Task: estimate the ML-r2SCAN+rVV10 shifted to the HSE06 gap result for TlCaSeBr [No. 160].
Answer: α_dir(589 nm) 0.0 per μm

Q: What does ML-r2SCAN shifted to the HSE06 gap + spin-orbit coupling give for KBiO(SO4) [No. 15]?
A: The α_dir(589 nm) is 0.0 per μm.

Q: What does ML-r2SCAN+rVV10 shifted to the HSE06 gap give for Rb2NaGdCl6 [No. 225]?
A: The α_dir(589 nm) is 0.0 per μm.

Task: estimate the ML-r2SCAN+rVV10 shifted to the HSE06 gap result for Rb2KAu3As2 [No. 166].
Answer: α_dir(589 nm) 5.4 per μm